A fitted model's guesses for real and hypothetical materials (not simulated directly).

We ran ML-r2SCAN and r2SCAN+rVV10 on monoclinic AgLaBaS₃ in P2₁/m, monoclinic and found that its highest polar LO phonon frequency is 291 cm⁻¹.

We ran ML-r2SCAN on monoclinic Rb₂SiF₆ in C2/m, monoclinic and found that its highest polar LO phonon frequency is 808 cm⁻¹.

When orthorhombic Cd₂BaO₃ in Imm2, orthorhombic is calculated with ML-r2SCAN, the highest polar LO phonon frequency is 529 cm⁻¹.

When rhombohedral Ca₆N₂Se₃ in R3̄c, rhombohedral is calculated with ML-r2SCAN and r2SCAN+rVV10, the highest polar LO phonon frequency is 535 cm⁻¹.

We ran ML-r2SCAN+rVV10 and r2SCAN on monoclinic In₃AsIr₂S₂O in Cm, monoclinic and found that its highest polar LO phonon frequency is 501 cm⁻¹.

When orthorhombic MnBiO₂Br in Pnma, orthorhombic is calculated with ML-r2SCAN+rVV10 and PBEsol+U, the highest polar LO phonon frequency is 580 cm⁻¹.

We ran ML-r2SCAN+rVV10 and r2SCAN on orthorhombic Tl₃AsS₄ in Cmc2₁, orthorhombic and found that its highest polar LO phonon frequency is 403 cm⁻¹.

We ran ML-r2SCAN+U and HSE06 on monoclinic Mo₂Zn₃O₇ in Cc, monoclinic and found that its highest polar LO phonon frequency is 785 cm⁻¹.